Learned estimates of DFT results for known or invented materials (not first-principles results).

ML-r²SCAN+rVV10 gives amorphous silicon magnesium aluminum oxide (Mg/(Si+Mg+Al) = 0.05, Al/(Si+Mg+Al) = 0.03) (remark: a learned potential made the glass) an average bond length of 1.640 angstrom.
ML-r²SCAN+rVV10 predicts that I-42d AgGaS2(101)/Pmc2_1 AlGaN2(100) [wurtzite (11-20)] has an interface dipole potential of 0.55 eV.